Estimates, from a fitted model

# ML-estimated Debye temperature [K]; ML-estimated atomic volume Ω [Å^3]
SrClSi₃ is 351 22
WB₄.₁₁₆Se₀.₀₈₄ is 757 8.2
Zn₂Os₂O₇ is 476 10.9
YSiBRh₂ is 397 14.6
Al₀.₉₅Br₀.₀₅ is 431 17.7
Li₂Ru₂O₇ is 463 10.4
Nb5Pb2Al is 284 18.7
ScInS is 291 21
CoPd₃In is 275 14.9
Ta2SnC is 297 15.4
NbGeRu is 333 15.2
LaH₆S₂NO₉ is 335 10.5
LuCuCo₄ is 326 13.6
LaRhSn₂ is 231 24
PdBi₀.₁Pb₁.₉ is 156 23
CeCo₄As₁₂ is 405 17.0
NaPt2O6 is 313 12.3
Nb₂GeRu₃ is 354 15.0
Er2Ni2Ga is 263 18.2